Neural-network predictions:

When intermetallic Ba2Ni13Pt10Rh4 (Fm-3m) is calculated with ML-r²SCAN, the G-modulus is 71 GPa.
When Ca2PbGeSe4 (Cm) is calculated with ML-HSE, the predicted band gap is 1.1 eV.
When a-P-Si-Al-O (cation ratio P:Si:Al = 49:34:17) is calculated with ML-r2SCAN+rVV10 (remark: a learned potential made the glass), the per-atom formation energy is -2.7 eV per atom.
We ran ML-r²SCAN on Ac2Hg5 (Cmcm) and found that its bulk elastic modulus is 51 GPa.
When LaPd (Pnma) is calculated with ML-r²SCAN (remark: without LO-TO splitting), the highest optical phonon frequency at Γ is 127 cm⁻¹.
When intermetallic Cd3Sn11Ir2Pt10 (Cmcm) is calculated with ML-r²SCAN, the bulk elastic modulus is 134 GPa.
When intermetallic LiCa3Fe7Ir21 (P4mm) is calculated with ML-r²SCAN, the unscreened plasma frequency is 2.8 eV.
We ran ML-HSE on Gd3Al5O12 (C222) and found that its high-frequency dielectric constant is 3.4.